Read every value below as a machine-learned estimate of what the stated method would give, not as a calculation or measurement. Some random noise has been added.

With ML-HSE06, the neutral binding energy (referenced to the two isolated neutral defects, positive if pairing is favoured) for an extra Ti atom between lattice sites next to one Mn atom in place of a host Si atom in silicon is 2.40 eV.
In the ML-HSE06 description of S occupying one Si site and Al at an interstitial site side by side in Si (Fd-3m), the pair dissociation energy (energy needed to split the neutral pair into isolated neutral defects) is 1.8 eV.
Note that the ML-HSE06 interstitial trapping energy for interstitial Nb trapped by the NV complex in germanium (remark: all defects neutral) is 4.4 eV.
The ML-HSE06 result for the association energy (energy released on pairing, with all species neutral) of As substituting for Ge in the first coordination shell of a single Co atom replacing Si in SiGe (F-43m) is 1.8 eV.
Modelling Ge containing a substitutional Hf atom and a single vanadium interstitial as nearest neighbours with ML-HSE06, one finds that the pair binding energy (energy of the isolated neutral defects minus that of the neutral pair) is 1.6 eV.
The table lists the ML-HSE06 pair binding energy for the Zr_i defect next to substitutional Al in Si (Fd-3m) (remark: all defects neutral) as 1.9 eV.
This section concerns a defect pair in Si with the O_i defect next to interstitial Co (remark: all defects neutral), whose defect-defect binding energy in ML-HSE06 is 0.32 eV.
The ML-HSE06 trapping energy (energy released when the neutral cluster binds one more neutral interstitial) for the defect in germanium made by adding one N atom in an interstitial position to a cluster of three Zn substituted next to a vacancy is 4.0 eV.
If ML-HSE06 is used for SiGe (F-43m) with a vacant Si site sitting right next to substitutional Al on the Si site (remark: all defects neutral), the resulting defect-pair binding energy is 0.7 eV.
In the case of a pair of adjacent defects in SiGe, ordered as zinc blende (the real alloy is random) comprising the Sr-on-Si substitution and the Sb_Ge substitutional defect, the neutral-state binding energy from ML-HSE06 is about 1.3 eV.
Turning to Ge containing an extra Na atom between lattice sites attached to a single C4V defect (remark: all defects neutral), the ML-HSE06 interstitial trapping energy amounts to about 3.9 eV.
[ML-HSE06] The defect-defect binding energy for the 1NN complex of B occupying one Ge site with one Na atom in place of a host Ge atom in SiGe (remark: all defects neutral) is about 0.99 eV.
The defect binding energy (pair and separate parts all uncharged, positive means bound) obtained with ML-HSE06 for the Sc interstitial next to Sc on the Ge sublattice in SiGe (F-43m) is 2.4 eV.
ML-HSE06 predicts the defect binding energy (pair and separate parts all uncharged, positive means bound) for one C atom in place of a host Si atom as a nearest neighbour of an interstitial Pd atom in SiGe, ordered as zinc blende (the real alloy is random) to be 0.30 eV.
The ML-HSE06 prediction for the incremental binding energy (separate cluster and interstitial minus the combined complex, all neutral) of the complex formed when an interstitial Sc atom joins a monovacancy with two Zn substituted in its first shell in silicon is 3.3 eV.
